Predictions of a model fitted to DFT for possibly hypothetical materials (not simulated directly).

ML-r2SCAN run on amorphous Co61Si39 oxide (remark: a learned potential made the glass) finished: DC dielectric constant = 8.1
ML-r2SCAN run on amorphous As21Ge28Se51 (remark: a learned potential made the glass) finished: DC dielectric constant = 11.8
ML-r2SCAN run on melt-quenched amorphous Zr₀.₇₄Ti₀.₂₆O₂ (remark: a learned potential made the glass) finished: DC dielectric constant = 25.2
ML-r2SCAN run on amorphous As84P10Zr6 oxide (remark: a learned potential made the glass) finished: DC dielectric constant = 9.0